Estimates only: a machine-learned model predicted what each named method would give, and no value below is a calculation or measurement. Some random noise has been added.

For the segregation energy (energy change on moving the dopant from inside the semiconductor to its most stable interface site) for an extra Zr atom between lattice sites at an interface site in the Yb3Ge5/Si(111) stack (remark: an idealized interface), the ML-estimated r2SCAN value is -0.6 eV.
Evaluating the pair binding strength (energy by which the neutral pair lies below its separate neutral constituents) for the V_W defect and substitutional Ca on the W site side by side in bulk 2H-WSe2 with ML-estimated HSE06 gives about 0.5 eV.
The predicted neutral-state binding energy for a defect pair in CeO2 with P occupying one O site next to interstitial Na, using ML-estimated HSE06, is 2.23 eV.
For the segregation energy (minimum dopant energy over interface sites minus its energy within the semiconductor) of an interface between NbIr3 and Ge(001) containing an extra Pt atom between lattice sites (remark: an idealized interface), ML-estimated r2SCAN yields -0.8 eV.
Result for Si containing Ga on a host lattice site and Al on the Si sublattice as nearest neighbours, ML-estimated HSE06 level, defect binding energy (pair and separate parts all uncharged, positive means bound): 0.4 eV.
ML-estimated r2SCAN predicts the interface segregation energy (lowest-energy interface site minus semiconductor bulk site) for Be on a host lattice site at the interface between K (bcc) and Si(111) (remark: an idealized interface) to be -1.0 eV.
With the ML-estimated r2SCAN functional, the relaxed adhesion energy (work per area to split the interface, minimized over which surface keeps the impurity) for La(111) on VB(101) (CrB structure) with an amount of B equivalent to 1.62 ML between them (remark: not checked against measurements) works out to about 3.2 J/m².
The ML-estimated HSE06 number for the defect binding energy (pair and separate parts all uncharged, positive means bound) of the nearest-neighbour pair of one B atom in place of a host Ge atom and the F-on-Si substitution in SiGe is 1.07 eV.
[ML-estimated HSE06] The sequential binding energy (energy with which the preformed neutral cluster holds one further neutral interstitial) for the vacancy-centred InV cluster in Ge after capturing interstitial Na is about 1.6 eV.
For In0.5Ga0.5As, with In and Ga in alternate (001) planes (the real alloy is mostly random) containing the Au-on-Ga substitution and C at a site normally held by As as nearest neighbours, the binding energy (energy released when two neutral defects form a neutral pair) expected from ML-estimated HSE06 is 0.08 eV.
If ML-estimated r2SCAN is used for an interstitial Fe atom at an interface site in the Tl/Ge(110) stack (remark: an idealized interface), the resulting interface segregation energy (lowest-energy interface site minus semiconductor bulk site) is -1.2 eV.
The table lists the ML-estimated HSE06 binding energy (drop in energy from two distant neutral defects to one neutral pair) for In on the Ge sublattice and one Sc atom in an interstitial position side by side in SiGe as 1.9 eV.
For the binding energy of the 1NN complex of substitutional Ag on the Mo site with one Bi atom in place of a host Mo atom in monolayer MoSe2 (remark: all defects neutral), ML-estimated HSE06 yields 1.1 eV.
